FeO (ferrous oxide) (Pca2$_1$, #29), point defect $\mathrm{Ag_{i}}$, defect formation energy minimized over growth conditions | ML-r2SCAN+rVV10 with HSE06 band edges (remark: further charges may be stable) | formation energy ΔE$_f$ with the Fermi level at the center of the bandgap 2.70 eV
CaGaO(BO3) (Ccc2), N on O's site, in the growth that favours it most | ML-r2SCAN with HSE06 band edges (remark: further charges may be stable) | formation energy ΔE$_f$ with the Fermi level at the center of the bandgap 2.65 eV
CuIn$_3$P$_2$Te$_2$ (P-4m2, #115), point defect $\mathrm{Sn_{In}}$, defect formation energy minimized over growth conditions | ML-r2SCAN+rVV10 with HSE06 band edges (remark: further charges may be stable) | formation energy ΔE$_f$ with the Fermi level at the center of the bandgap 0.49 eV
As$_2$Te$_3$ (arsenic(III) telluride) (R-3m, #166), point defect $\mathrm{F_{Te}}$, defect formation energy minimized over growth conditions | ML-r2SCAN+rVV10 with HSE06 band edges (remark: further charges may be stable) | formation energy ΔE$_f$ with the Fermi level at the center of the bandgap 0.90 eV
zinc-blende magnesium sulphide, point defect $\mathrm{N_{S}}$, defect formation energy minimized over growth conditions | ML-r2SCAN with HSE06 band edges (remark: further charges may be stable) | formation energy ΔE$_f$ with the Fermi level at the center of the bandgap 1.66 eV
ErMoO$_4$Cl (C2/m, #12), point defect $\mathrm{Ge_{i}}$, defect formation energy minimized over growth conditions | ML-r2SCAN with HSE06 band edges (remark: further charges may be stable) | formation energy ΔE$_f$ with the Fermi level at the center of the bandgap 1.71 eV
CoFe$_3$S$_4$ (P-42m, #111), point defect $\mathrm{Co_{i}}$, defect formation energy minimized over growth conditions | ML-r2SCAN+rVV10 with HSE06 band edges (remark: further charges may be stable) | formation energy ΔE$_f$ with the Fermi level at the center of the bandgap 1.27 eV
MgCd$_3$Te$_4$ (P-43m, #215), point defect $\mathrm{Sb_{Te}}$ | an ML model of the study of a defect (r2SCAN+rVV10, against HSE06's band edges) (remark: further charges may be stable) | E$_{form}$ (mid-gap Fermi level, growth conditions favoring the defect) 0.77 eV